Approximate values from a learned model (not first-principles results).

crystalline WAlN₂/amorphous ZrO₂, with 4.5 interfacial O atoms per nm² by ML-r²SCAN (remark: a learned potential made the glass) => unrelaxed work of separation 5.24 J/m²
ZrTi₂VC₄ (space group Cmmm) by ML-r²SCAN => plasma frequency 4.23 eV